About these data: all values are estimated by a machine-learned model of the named method and are neither calculated nor measured. Some random noise has been added.

Within the estimated HSE06 approximation, the pairing energy (isolated neutral defects minus neutral pair, positive if bound) for a complex of interstitial Li and an extra Mo atom between lattice sites at nearest-neighbour separation in monoclinic HfO2 takes the value 0.6 eV.
The estimated HSE06 pairing energy (isolated neutral defects minus neutral pair, positive if bound) for one Li atom in an interstitial position and one Mo atom in an interstitial position side by side in rutile GeO2 is 0.37 eV.
Density functional theory with estimated HSE06 puts the defect-pair binding energy (all species neutral, positive for attraction) for the nearest-neighbour configuration of the V_Ga defect and Zr occupying one Ga site in GaSb at 0.96 eV.
The neutral complex binding energy that estimated HSE06 assigns to the nearest-neighbour configuration of As occupying one Zr site and Au occupying one Hf site in Hf0.5Zr0.5O2 in hafnia's polar orthorhombic form, with Hf and Zr in alternate (001) planes is about 4.3 eV.
Modelling a defect pair in CdTe (F-43m) with the O-on-Te substitution next to an extra Ti atom between lattice sites with estimated HSE06, one finds that the neutral-pair binding energy (positive when the pair is more stable than its separate neutral parts) is about 2.23 eV.
System: a defect pair in InP (F-43m) with the Mg-on-In substitution next to interstitial Ni; functional: estimated HSE06; pair stabilization energy (energy saved by combining two neutral defects into a neutral complex): 1.42 eV.
The estimated HSE06 functional places the pair binding energy (energy of the isolated neutral defects minus that of the neutral pair) for an interstitial Nb atom paired with the As-on-Ce substitution at nearest-neighbour distance in CeO2 at 2.9 eV.
Note that the estimated HSE06 complex binding energy (sum of the two neutral formation energies minus that of the neutral pair) for a pair of adjacent defects in polar orthorhombic HfO2 comprising Mo at a site normally held by Hf and an interstitial Mn atom is 5.6 eV.
The table lists the estimated HSE06 neutral-pair binding energy for a single Te atom replacing O adjacent to Al at a site normally held by Zn in ZnO (P63mc) as -0.9 eV.
Density functional theory with estimated HSE06 puts the pair binding strength (energy by which the neutral pair lies below its separate neutral constituents) for a pair of adjacent defects in 4H-SiC comprising Ag on the Si sublattice and one Pt atom in an interstitial position at about 4.09 eV.
The estimated HSE06 pair binding strength (energy by which the neutral pair lies below its separate neutral constituents) for the 1NN complex of interstitial Cr with the Mn_Zr substitutional defect in Hf0.5Zr0.5O2 in hafnia's polar orthorhombic form, with Hf and Zr in alternate (001) planes is about 7.3 eV.
Within the estimated HSE06 approximation, the neutral complex binding energy for one Ca atom in place of a host Al atom directly beside the Br-on-O substitution in rhombohedral LaAlO3 takes the value about 3.38 eV.
